Properties predicted by machine learning

With ML-r2SCAN with HSE06's shift, we obtain for amorphous Ba₀.₃₇Ti₀.₃₄Si₀.₂₉O₁.₂₁N₀.₂₈ (remark: a learned potential made the glass; this method failed a lab check) a predicted Tauc gap of 3.87 eV.
Calculations on amorphous Sb17Si10Te68S5 with ML-r2SCAN with HSE06's shift (remark: a learned potential made the glass; this method failed a lab check) yield a predicted Tauc gap of 0.73 eV.
With ML-r2SCAN with HSE06's shift, we obtain for amorphous Si69Hf31 oxynitride with 71% N (remark: a learned potential made the glass; this method failed a lab check) a predicted Tauc gap of 3.82 eV.
Calculations on amorphous La67Al17Y16 oxide with ML-r2SCAN with HSE06's shift (remark: a learned potential made the glass; this method failed a lab check) yield a predicted Tauc gap of 5.17 eV.
With ML-r2SCAN with HSE06's shift, we obtain for amorphous As₃₀Sb₄₂Te₆Se₂₂ (at.%) (remark: a learned potential made the glass; this method failed a lab check) a predicted Tauc gap of 0.51 eV.
Calculations on amorphous La52Hf27Sc21 oxide with ML-r2SCAN with HSE06's shift (remark: a learned potential made the glass; this method failed a lab check) yield a predicted Tauc gap of 5.32 eV.
With ML-r2SCAN with HSE06's shift, we obtain for amorphous As49Sb21Te30 (remark: a learned potential made the glass; this method failed a lab check) a predicted Tauc gap of 0.53 eV.
With ML-r2SCAN with HSE06's shift, we obtain for amorphous Hf₅₃Te₂₅Se₁₂S₁₀ (at.%) (remark: a learned potential made the glass; this method failed a lab check) a predicted Tauc gap of 2.31 eV.